Values estimated by a neural network for materials that may not exist

ML-r2SCAN+rVV10 run on bilayer 1T-GeSe2 (remark: this method failed a lab check) finished: separation work = 0.26 J/m2
ML-r2SCAN+rVV10 run on 2L-CdBr2 (remark: this method failed a lab check) finished: separation work = 0.18 J/m2